Al5GeO2N5 in P63mc, Ge and Al on each other's sites, charge: 0 by ML-DFT (r2SCAN) -> formation energy of a close antisite pair 0.9 eV
Mo₃Ga₂O₁₂ in Pbcn, Ga_Mo + Mo_Ga antisite pair, charge: 0 by ML-DFT (r2SCAN) -> formation energy of a close antisite pair 4.5 eV
Fe₆Ge₅ in C2/m, Fe_Ge + Ge_Fe antisite pair, charge: 0 by ML-DFT (r2SCAN) -> formation energy of a close antisite pair 1.0 eV
B20-type MnGe, Mn_Ge + Ge_Mn antisite pair, charge: 0 by ML-DFT (r2SCAN) -> formation energy of a close antisite pair 1.8 eV